Estimates, from a fitted model

# ML-estimated heat of formation [eV/atom]; ML-estimated coefficient of thermal conductivity [W/mK]; ML-estimated modulus of rigidity [GPa]; ML-estimated melting point [K]; ML-estimated modulus of elasticity [GPa]
Ti4N60 = 0.33, 2.13, 5.6, 223, 13.8
SrH2O2 = -2.0, 8.1, 19.6, 1016, 48.4
Ge0.99Pb0.01W2O6 (P21/c) = -2.0, 6.5, 85, 1672, 219
PtV2O6 = -1.9, 7.1, 47.9, 1188, 120
Ta3SWBr19 = -0.9, 0.73, 6.8, 574, 17.3
GdMn6 = -0.10, 5.6, 57, 1448, 137
ordered Ba0.5Sr0.5H2 = -0.63, 2.74, 20.6, 1161, 50
MgB2O4 = -2.9, 14.4, 96, 1646, 243
YbGa3Ag2Pd3 = -0.58, 26.2, 31.9, 1168, 91
HfO = -2.8, 12.6, 132, 2887, 314
Ti2FeCo = -0.39, 30.8, 67, 1637, 175
InP3H5NO10 = -1.8, 1.66, 21.4, 809, 53
Si3Ni7 = -0.47, 23.1, 71, 1439, 199
LiCo2 = 0.02, 34.7, 40.7, 1173, 106
Nb2CoNi (Pm-3m) = -0.17, 22.5, 60, 1490, 172
Li3WN3 = -0.76, 4.69, 41.1, 1247, 102